Estimated by a model fitted to DFT

wurtz-stannite AgCd₂GaS₄ (100) with a tetragonal InGaSb₂ (100) [zincblende (110)] overlayer
functional: ML-r2SCAN+rVV10
work of separation per unit area: 0.6 J/m2

cubic PbS (100) with an antifluorite K₂Te (110) overlayer
functional: ML-r2SCAN+rVV10
work of separation per unit area: 0.4 J/m2

hexagonal Nb₅N₆ (0001) with a rhombohedral Ti₅Al₂C₃ (0001) overlayer
functional: ML-r2SCAN+rVV10
work of separation per unit area: 2.2 J/m2

rhombohedral Sb₂Te₃ (0001) with a rhombohedral Cs₂O (0001) overlayer
functional: ML-r2SCAN+rVV10
work of separation per unit area: 0.5 J/m2

cubic ZnAl₂O₄ (100) with a cubic NdSe (100) overlayer
functional: ML-r2SCAN+rVV10
remark: this method failed a lab check: work of separation
work of separation per unit area: 2.5 J/m2

tetragonal TiAl (001) with a C49 ZrSi₂ (021) overlayer
functional: ML-r2SCAN+rVV10
work of separation per unit area: 3.9 J/m2

orthorhombic AlO₂H (100) with a CsCl-type VTc (111) overlayer
functional: ML-r2SCAN+rVV10
remark: this method failed a lab check: work of separation
work of separation per unit area: 0.8 J/m2

tetragonal CuAu (110) with a tetragonal Mo₂B (211) overlayer
functional: ML-r2SCAN+rVV10
work of separation per unit area: 3.4 J/m2

face-centered cubic Th (111) with a cubic Co₂MnSi (111) overlayer
functional: ML-r2SCAN+rVV10
work of separation per unit area: 4 J/m2

cubic TiPtSn (110) with a cubic CsHgF₃ (110) overlayer
functional: ML-r2SCAN+rVV10
work of separation per unit area: 2.5 J/m2

P21/m HfS3(001) on Pnma GeS(001)
functional: ML-r2SCAN+rVV10
work of separation per unit area: 0.2 J/m2

ε-Ni₃N (11-21) with a hexagonal Co (10-11) overlayer
functional: ML-r2SCAN+rVV10
work of separation per unit area: 3.7 J/m2

cubic CoSi₂ (111) with an orthorhombic Nb₂B₃ (010) overlayer
functional: ML-r2SCAN+rVV10
work of separation per unit area: 4.1 J/m2

orthorhombic Cs₂Se₃ (110) with a tetragonal K₂PdCl₄ (100) overlayer
functional: ML-r2SCAN+rVV10
work of separation per unit area: 0.4 J/m2

orthorhombic HfSi₂ (010) with a cubic HfC (100) overlayer
functional: ML-r2SCAN+rVV10
work of separation per unit area: 2.8 J/m2

cubic ZrO₂ (111) with a Fe2P-type Pd₂Si (0001) overlayer
functional: ML-r2SCAN+rVV10
remark: this method failed a lab check: work of separation
work of separation per unit area: 1.2 J/m2